Estimates for ideal, clean interfaces

At the ML-predicted r2SCAN+rVV10 level, an Ag₃Sn (001)/KHoS₂ (10-11) stack (remark: this method failed a lab check: work of separation) shows a work of separation of 0.6 J/m2.

According to ML-predicted r2SCAN+rVV10, Imm2 Cu2SnTe3(010) on P4mm BaTiO3(210) (remark: this method failed a lab check: work of separation) has a work of separation of 0.6 J/m2.

According to ML-predicted r2SCAN+rVV10, a NiSi₂ (111)/Cr₃Si (111) stack has a work of separation of 4.8 J/m2.

At the ML-predicted r2SCAN+rVV10 level, I-42d AgInSe2(101) on C2/c SnNb2O6(100) shows a work of separation of 0.4 J/m2.